Calculated results with some random noise added

Q: What does approximate HSE06 hybrid DFT give for diffusion of interstitial Ca in polar orthorhombic HfO2 (charge state +2) (remark: r2SCAN's barrier changed by +0.47 eV from the smaller supercell to the larger, so it may not be converged in the cell's size)?
A: The migration energy along [0 0 1] is 2.26 eV.

Q: What does approximate r2SCAN meta-GGA give for Ga migration by the interstitial mechanism in Al2O3 [R-3c] (corundum, charge +1)?
A: The migration barrier in all three dimensions is 1.86 eV.

Task: estimate the approximate HSE06 hybrid DFT result for La at the Zr position (La_Zr) in monoclinic ZrO2 [#14].
Answer: (0/−) acceptor level above the valence band 0.99 eV